formula	space group	method	G [GPa]
Y2Ni2Cu3	C2/m	ML-r2SCAN	37.8
Pr3NiSn7	Amm2	ML-r2SCAN	38.2
Rh₄Zn₃Al	Im3̄m	ML-PBEsol	96
Na₂Ca₅Ti₂Si₂S₈	Pma2	ML-r²SCAN+rVV10	37.9